Source of all values: a machine-learned model estimating the named method's output, not calculations or measurements. Some random noise has been added.

Using ML-estimated r2SCAN, we find that the relaxed film-substrate work of separation for an overlayer of Ru(0001) on BaSO4(100) (baryte structure) with B at 1/2 monolayer coverage at the buried interface (remark: not checked against measurements) is 0.6 J/m².
Modelling In(101)/wurtzite-type ZnO(10-10) with a sheet density of 8.5e14 B atoms per cm² between film and substrate (remark: this method failed a lab check: a work of adhesion's change between two substrates) with ML-estimated r2SCAN+rVV10, one finds that the work of separation (relaxed separated slabs minus the joined interface, per unit area, with the impurity on its preferred side) is about 1.43 J/m2.
Note that the ML-estimated r2SCAN segregation energy (final minus initial energy as the dopant leaves the semiconductor interior for the best interface site) for one vanadium atom in an interstitial position placed at the Ta3Sn (relaxed from COD 4123983)-on-Si(111) interface (remark: an idealized interface) is -2.38 eV.
Method: ML-estimated r2SCAN+rVV10; property: relaxed work of separation (cost per unit area of detaching the film, with the impurity on the more favourable face); structure: the Cu(001)/V2O5(001) (shcherbinaite structure) interface with 3.3e14 B atoms per square centimetre (remark: this method failed a lab check: a work of adhesion's change between two substrates); value: about 1.2 J/m2.
[ML-estimated HSE06] The pair stabilization energy (energy saved by combining two neutral defects into a neutral complex) for Pt at an interstitial site and B on a host lattice site on neighbouring sites in silicon is 1.0 eV.
The entry for an interface between PdGe and Si(111) containing one vanadium atom in an interstitial position (remark: an idealized interface) records the ML-estimated r2SCAN dopant segregation energy as -1.5 eV.
Evaluating the interfacial dopant segregation energy for one Ru atom in an interstitial position at the interface of Si(110) with an overlayer of RuO2 (rutile type) (remark: an idealized interface) with ML-estimated r2SCAN gives about -0.4 eV.
Next is an interface between Mo and Si(001) containing Sb at a site normally held by Si (remark: an idealized interface), where ML-estimated r2SCAN puts the interfacial segregation energy (energy at the preferred interface site, taking the semiconductor interior as zero) at -0.2 eV.
The defect binding energy (pair and separate parts all uncharged, positive means bound) obtained with ML-estimated HSE06 for interstitial Ag and the Y-on-Si substitution in adjacent positions in the SiGe, ordered as zinc blende (the real alloy is random) lattice is 2.6 eV.
